# Neural-network predictions for known or invented materials

[ML-r²SCAN] ScW2Nb9 (C2): density of states at the Fermi level with spin-orbit coupling = 1.17 per eV per atom
[ML-r2SCAN+U shifted to the HSE06 gap] monoclinic NaLiCeCoF₈ (C2/c, no. 15): linear absorption coefficient (direct transitions, 589 nm) = 0.1 per μm
[ML-r2SCAN+rVV10 with HSE06 band edges] trigonal SiS₂ (P-3m1, no. 164), P substitutional on S, Δμ at the growth limit of lowest defect ΔHf (remark: further charges may be stable): E_form at the VBM (q = +2) = 0.24 eV
[ML-r²SCAN] tetragonal RhCo₆ (I4/mmm, no. 139): λ_dip (reflectance) = 475 nm
[ML-r2SCAN+U shifted to the HSE06 gap] monoclinic ScS₂ (C2/c, no. 15): birefringence (λ = 589 nm) = 0.54
[ML-r2SCAN shifted to the HSE06 gap] Cs3SrSn2F9 (P-3m1): direct absorption onset at α = 10 μm⁻¹ = 4.34 eV
[ML-r2SCAN+rVV10] tetragonal Y₄Cr₃Te (I4/mmm, no. 139): average sound velocity = 2.77 km s⁻¹
[ML-r2SCAN+rVV10 shifted to the HSE06 gap] triclinic S₁₈H₁₆Cl₄Bi₂O₂ (P-1, no. 2): n∞ = 2.13
[ML-r²SCAN] Fe2TiSi (P4/mmm): universal anisotropy index A^U = 0.071
[ML-r²SCAN] tetragonal CrPt₁₂Sn₃ (P4/mmm, no. 123): imaginary dielectric function ε2 (interband only) at 1.25 eV = 33.2
[ML-r²SCAN] cubic Ni₂FeTe₄ (Fd-3m, no. 227): volume-specific absorption cross-section σ_abs/V of a small sphere in H₂O (400–700 nm) = 20.1 μm²/μm³
[ML-r²SCAN] tetragonal SrNiPF (P4/nmm, no. 129), neutral vacancy on the Sr sublattice, under strontium-rich conditions: change in total magnetic moment = 0.01 μ_B